1. Rb3AlS3 [P21/c], (001) surface: ML-r2SCAN surface energy 0.22 J/m²